| Crystal | Symmetry | Theory | R(450 nm) [%] |
|---|---|---|---|
| Zr5V5Te4As6Se4S6 | Cmcm | ML-r²SCAN | 42.6 |
| In2SiAsRu | P-4m2 | ML-r²SCAN | 48.9 |
| Ca2Zn2Ga | C2/c | ML-r²SCAN | 59.8 |
| ScPd4Ga3 | R-3m | ML-r²SCAN | 44.0 |
| Ta7Nb2NiSe19 | Cm | ML-r2SCAN+rVV10 | 31.7 |
| VAgZn11 | C2/m | ML-r²SCAN | 64.6 |
| Ti2AlVSi10W5 | R-3m | ML-r²SCAN | 46.6 |
| Sr2FeSiSnRh | P-6m2 | ML-r²SCAN | 43.3 |
| Pt9SrAl2 | P4/mmm | ML-r²SCAN | 61.2 |
| Mg3GaSn4Pt | P-42m | ML-r²SCAN | 64.1 |
| GeCu2Al3 | P4/mmm | ML-r²SCAN | 74.4 |
| RhNiGa3 | C2/m | ML-r²SCAN | 46.6 |
| MgB2 | Cmmm | ML-r²SCAN | 37.7 |
| Ti2Ni9Cr | P4/mmm | ML-r²SCAN | 65.4 |
| Hf2Cr3P2 | C2/m | ML-r²SCAN | 49.2 |
| CaYTiZn | Amm2 | ML-r²SCAN | 52.8 |
| Ba2Pt4Mn13 | Cmc21 | ML-r²SCAN | 46.9 |
| Sc2FeAg3 | P4/mmm | ML-r²SCAN | 45.6 |
| Sc4NiPt3 | P4/mmm | ML-r²SCAN | 25.3 |
| Ba3Al4Ga8Au3 | Imm2 | ML-r²SCAN | 60.7 |
| NbAu12Si3 | P4/mmm | ML-r²SCAN | 55.3 |
| Sc2Mn3Al2Ir6Pt | P4mm | ML-r²SCAN | 51.3 |
| HfZr5Zn6 | Cmmm | ML-r²SCAN | 54.2 |
| Sr6Rh2Pt | P-31m | ML-r²SCAN | 41.6 |